Estimated by a model fitted to DFT

| Compound | Functional | Remark | Interface separation energy [J m-2] |
|---|---|---|---|
| TiB2(10-11) grown on In4Se3(100) | estimated r2SCAN+rVV10 | this method failed a lab check: work of separation | 1.64 |